A fitted model's guesses for possibly hypothetical materials (not simulated directly).

- Tb3CuSiSe7 [P63], Co on Cu's site: ML-r2SCAN with HSE06 band edges (remark: further charges may be stable; 4f levels left out) acceptor ionization energy (0/-) 2.20 eV